A fitted model's guesses for known or invented materials.

We ran ML-DFT (r2SCAN) on CaSiN2 (I-42d) and found that its hole mass is 1.3 m0.

We ran ML-r2SCAN+rVV10 with HSE06 band edges on an Y(0001) coating on Ca-terminated CaSnO3(010) and found that its n-type barrier height is -0.1 eV.

When an Au(001) coating on TiO2-terminated SrTiO3(001) is calculated with ML-r2SCAN+rVV10 with HSE06 band edges, the n-type barrier height is 0.7 eV.

We ran ML-DFT (r2SCAN) on YHP4O12 (P2_1/c) and found that its hole mass is 23 m0.